Machine-learning estimates, not calculations

According to ML-estimated r²SCAN+rVV10, a film of tetragonal GeO2(100) on tetragonal BaHfN2(001) has a work of separation of 0.89 J/m². At the ML-estimated r²SCAN+rVV10 level, P63/mmc Hf2S(10-10) on Fm-3m CaF2(111) (remark: this method failed a lab check: work of separation) shows a work of separation of 0.75 J/m².